Machine-learning estimates, not calculations

ML-r²SCAN+rVV10 gives Pnma CaTiO3(010) on R-3m Bi2Te3(0001) a separation work of 0.37 J/m2. ML-r²SCAN+rVV10 gives NdGa2(0001) [P6/mmm] grown on Ga2O3(0001) [R-3c] (remark: this method failed a lab check: work of separation) a separation work of 2.5 J/m2. ML-r²SCAN+rVV10 gives SrMg2As2(0001) [P-3m1] grown on AgCl(100) [Fm-3m] a separation work of 1.07 J/m2. ML-r²SCAN+rVV10 gives Ta2C(0001) [P-3m1] grown on CdBr2(0001) [P6_3mc] (remark: this method failed a lab check: work of separation) a separation work of 0.64 J/m2. ML-r²SCAN+rVV10 gives YGe(001) [Cmcm] grown on FeP2(010) [Pnnm] (remark: this method failed a lab check: work of separation) a separation work of 1.81 J/m2. ML-r²SCAN+rVV10 gives Nb3Au(100) [Pm-3n] grown on HfRu(100) [Pm-3m] a separation work of 5.01 J/m2. ML-r²SCAN+rVV10 gives Y2Ge2O7(100) [P4_32_12] grown on SrZnO2(101) [Pnma] a separation work of 1.34 J/m2. ML-r²SCAN+rVV10 predicts that AlInAs2(100) [P-4m2] [zincblende (110)] grown on ZnGa2Te4(100) [I-4] has a separation work of 0.5 J/m2. ML-r²SCAN+rVV10 gives HfRu(100) [Pm-3m] grown on Sc2Si2O7(010) [C2/m] (remark: this method failed a lab check: work of separation) a separation work of 1.81 J/m2. ML-r²SCAN+rVV10 predicts that Nb2Se(001) [C2/m] grown on Pt2Si(112) [I4/mmm] has a separation work of 1.68 J/m2. ML-r²SCAN+rVV10 gives CoAl(110) on top of Pd2Si(11−21) (remark: this method has passed no lab check, and failed one on pairs that react) an ideal work of separation (W_sep) of 3.23 J/m2. ML-r²SCAN+rVV10 gives PtSn2(110) [Fm-3m] grown on V3Si(110) [Pm-3n] a separation work of 3.49 J/m2.